## Ba8Sn2Sb (C2/m)
ML-r2SCAN results
longitudinal sound speed: 2.54 km/s

## MgZr4Cu3 (P4/mmm)
ML-r2SCAN results
longitudinal sound speed: 4.84 km/s

## MoRh2Ge (Ama2)
ML-r2SCAN results
longitudinal sound speed: 5.90 km/s

## Ca2PdAl7 (P-4m2)
ML-r2SCAN results
longitudinal sound speed: 6.06 km/s